Surrogate-model predictions

Compound; Theory; Remark; Work of separation W_sep [J/m2]
orthorhombic CsPbBr3(010) with a cubic NiAl(110) overlayer; ML-predicted r²SCAN+rVV10; this method failed a lab check: work of separation; 0.56
GdFeO3-type SrRuO3(010) with a trigonal Sc2C(10-10) overlayer; ML-predicted r²SCAN+rVV10; -; 4.75
F-43m LiZnP(110) on I-42d AgInS2(110); ML-predicted r²SCAN+rVV10; -; 1.37
Pm-3m TiIr3(100) on Im-3m Nb(110); ML-predicted r²SCAN+rVV10; -; 5.97
monoclinic ZnSiO3(100) with a hexagonal LiO(0001) overlayer; ML-predicted r²SCAN+rVV10; -; 2.23
orthorhombic K2PtS2(001) with a SiO2(001) [P4_12_12] overlayer; ML-predicted r²SCAN+rVV10; -; 0.48
orthorhombic Ca2Si(100) with a hexagonal ZrB2(10-11) overlayer; ML-predicted r²SCAN+rVV10; this method failed a lab check: work of separation; 1.63
face-centered cubic Pt(100) with a hexagonal YCu5(10-10) overlayer; ML-predicted r²SCAN+rVV10; -; 4.92
SiC(111)B [F-43m] with a hexagonal WS2(0001) overlayer; ML-predicted r²SCAN+rVV10; -; 0.56
hexagonal Hf5Ge3(10-11) with a hexagonal Hf5Si3(10-11) overlayer; ML-predicted r²SCAN+rVV10; -; 3.66
cubic C(111) with a trigonal SiTe2(0001) overlayer; ML-predicted r²SCAN+rVV10; this method failed a lab check: work of separation; 2
I4/mcm Mo2B(001) on Fm-3m Al(100); ML-predicted r²SCAN+rVV10; -; 4.47